Estimated by a model fitted to DFT

Q: What does estimated r2SCAN+rVV10 give for Rh(111) on ZrC(001) (rock salt structure) (remark: this method has passed no lab check, and failed one on pairs that react)?
A: The work of separation W$_{sep}$ is 3.66 J/m^2.

Task: estimate the estimated r2SCAN+rVV10 result for P63/mmc Ti3SiC2(0001) on Pm-3m HfRu(100).
Answer: work of separation W$_{sep}$ 5.34 J/m^2